# Approximate values from a learned model for known or invented materials

crystal, method, remark, separation work [J/m^2]
Li2SO3 in bilayer form, ML-r²SCAN+rVV10, this method failed a lab check, 0.253
CdI2O6 in bilayer form, ML-r²SCAN+rVV10, this method failed a lab check, 0.789